compound, space group, method, T_D [K]
InPd2Ga3, P4/mmm, ML-r2SCAN, 197
La2CuN2, I4/mmm, ML-r2SCAN, 372
Ca2Ga11Fe6Co16Si2, P-4m2, ML-r2SCAN, 429
Al2RhPd, P4/mmm, ML-r2SCAN, 414
Sc4Co5Au, P4/mmm, ML-r2SCAN, 390
NiAu2GaO6, C2/c, ML-r²SCAN+U, 394
Sc3Ru2Sn, P4/mmm, ML-r2SCAN, 360
Y4PSe2Te, P2/m, ML-r²SCAN+rVV10, 328